Machine-learning estimates, not calculations

formula & symmetry & system & functional & result \\
\hline
Si & - & platinum–nitrogen defect pair (Pt_Si–N_i) & ML-estimated HSE06 & binding energy (positive if they attract) (Pt_Si(0) + N_i(+1) → Pt_Si–N_i(+1)) 1.31 eV \\
wurtzite GaN & P63mc & Si on Ga's site next to interstitial C & surrogate HSE06 & binding energy (positive if they attract) (Si_Ga(+1) + C_i(+2) → Si_Ga–C_i(+3)) -0.93 eV \\
GaAs & - & gallium–lutetium defect pair (Ga_As–Lu_Ga) & ML-predicted HSE06 & binding energy (positive if they attract) (Ga_As(-1) + Lu_Ga(0) → Ga_As–Lu_Ga(-1)) 0.16 eV \\
rutile SnO2 & - & bromine–fluorine defect pair (Br_O–F_O) & ML-HSE06 & binding energy (positive if they attract) (Br_O(+1) + F_O(+1) → Br_O–F_O(+2)) -0.16 eV \\
zinc-blende SiGe & F-43m & N on Ge's site next to O on Ge's site, an ordered alloy & estimated HSE06 & binding energy (positive if they attract) (N_Ge(0) + O_Ge(+1) → N_Ge–O_Ge(+1)) 1.42 eV \\
β-Ga2O3 & C2/m & copper–iron defect pair (Cu_Ga–Fe_i) & ML-estimated HSE06 & binding energy (positive if they attract) (Fermi level at the conduction band's bottom) 1 eV \\
alpha-quartz SiO2 & P3221 & beryllium–iodine defect pair (Be_Si–I_O) & ML-estimated HSE06 & binding energy (positive if they attract) (Be_Si(0) + I_O(+1) → Be_Si–I_O(+1)) 4.58 eV \\
alpha-Al2O3 & R-3c & fluorine–oxygen defect pair (F_i–O_i) & estimated HSE06 & binding energy (positive if they attract) (between neutral defects) 0.76 eV \\
A-type La2O3 & - & arsenic–fluorine defect pair (As_O–F_O) & ML-estimated HSE06 & binding energy (positive if they attract) (between neutral defects) 2.74 eV \\
tetragonal GeO2 & - & boron–iron defect pair (B_Ge–Fe_Ge) & estimated HSE06 & binding energy (positive if they attract) (B_Ge(-1) + Fe_Ge(0) → B_Ge–Fe_Ge(-1)) 0.38 eV \\
GaSb & - & scandium–chromium defect pair (Sc_Ga–Cr_i) & estimated HSE06 & binding energy (positive if they attract) (Sc_Ga(0) + Cr_i(0) → Sc_Ga–Cr_i(0)) 0.25 eV \\
baddeleyite (ZrO2) & - & niobium–titanium defect pair (Nb_Zr–Ti_Zr) & ML-predicted HSE06 & binding energy (positive if they attract) (Fermi level at the conduction band's bottom) -0.26 eV \\
4H-SiC & P63mc & aluminum–indium defect pair (Al_Si–In_Si) & ML-HSE06 & binding energy (positive if they attract) (Al_Si(0) + In_Si(0) → Al_Si–In_Si(0)) 0.32 eV \\
HfO2 & Pca21 & boron–beryllium defect pair (B_Hf–Be_Hf) & ML-estimated HSE06 & binding energy (positive if they attract) (B_Hf(-1) + Be_Hf(0) → B_Hf–Be_Hf(-1)) 1.26 eV \\
cubic Y2O3 & Ia-3 & Ta on Y's site next to interstitial Cl & ML-estimated HSE06 & binding energy (positive if they attract) (Ta_Y(+1) + Cl_i(-1) → Ta_Y–Cl_i(0)) 0.8 eV \\
Ge & - & phosphorus–zinc defect pair (P_Ge–Zn_Ge) & estimated HSE06 & binding energy (positive if they attract) (P_Ge(+1) + Zn_Ge(-2) → P_Ge–Zn_Ge(-1)) 0.9 eV \\
α-BeO & - & antimony–zirconium defect pair (Sb_Be–Zr_Be) & surrogate HSE06 & binding energy (positive if they attract) (Sb_Be(-1) + Zr_Be(-1) → Sb_Be–Zr_Be(-2)) 2.06 eV \\
zinc-blende CdTe & F-43m & vacancy of Te next to interstitial Ni & surrogate HSE06 & binding energy (positive if they attract) (v_Te(0) + Ni_i(0) → v_Te–Ni_i(0)) 0.58 eV \\
Si2N2O & Cmc21 & La on Si's site next to O on N's site & estimated HSE06 & binding energy (positive if they attract) (La_Si(+1) + O_N(+1) → La_Si–O_N(+2)) 0.82 eV \\
ordered Hf0.5Zr0.5O2 & Pc & aluminum–hafnium defect pair (Al_Zr–Hf_i), ordered alloy & estimated HSE06 & binding energy (positive if they attract) (between neutral defects) 4.56 eV \\
cubic Sc2O3 & Ia-3 & manganese–chlorine defect pair (Mn_Sc–Cl_i) & estimated HSE06 & binding energy (positive if they attract) (between neutral defects) 1.29 eV \\
bixbyite In2O3 & Ia-3 & Cd on In's site next to In on O's site & ML-HSE06 & binding energy (positive if they attract) (Cd_In(-1) + In_O(+5) → Cd_In–In_O(+4)) 3.17 eV \\
ZnTe & F-43m & interstitial Co next to interstitial O & surrogate HSE06 & binding energy (positive if they attract) (Co_i(+1) + O_i(0) → Co_i–O_i(+1)) 0.27 eV \\
β-Si3N4 & - & rhenium–strontium defect pair (Re_Si–Sr_Si) & ML-estimated HSE06 & binding energy (positive if they attract) (between neutral defects) 2.96 eV \\
InGaZnO4 & P2/m & arsenic–boron defect pair (As_O–B_In), ordered alloy & surrogate HSE06 & binding energy (positive if they attract) (As_O(+5) + B_In(0) → As_O–B_In(+5)) 2.5 eV \\
cubic diamond (C) & - & vacancy–chlorine defect pair (V_C–Cl_i) & ML-estimated HSE06 & binding energy (positive if they attract) (v_C(0) + Cl_i(+1) → v_C–Cl_i(+1)) 6.38 eV \\
hafnon (HfSiO4) & - & carbon–yttrium defect pair (C_O–Y_Hf) & surrogate HSE06 & binding energy (positive if they attract) (C_O(+6) + Y_Hf(-1) → C_O–Y_Hf(+5)) 2.09 eV \\
wurtzite ZnO & P63mc & Li on Zn's site next to interstitial N & ML-HSE06 & binding energy (positive if they attract) (between neutral defects) 2.28 eV \\
AlN & - & arsenic–iron defect pair (As_N–Fe_Al) & ML-HSE06 & binding energy (positive if they attract) (As_N(0) + Fe_Al(0) → As_N–Fe_Al(0)) 0.54 eV \\
GaP & - & chlorine–hydrogen defect pair (Cl_P–H_i) & ML-predicted HSE06 & binding energy (positive if they attract) (Cl_P(+2) + H_i(-1) → Cl_P–H_i(+1)) 1.73 eV \\
molybdenite (MoS2) & P63/mmc & sodium–carbon defect pair (Na_Mo–C_i) & surrogate HSE06 & binding energy (positive if they attract) (Na_Mo(-2) + C_i(+1) → Na_Mo–C_i(-1)) 2.8 eV \\
InP & - & carbon–silicon defect pair (C_In–Si_In) & estimated HSE06 & binding energy (positive if they attract) (Fermi level at the conduction band's bottom) 0.52 eV \\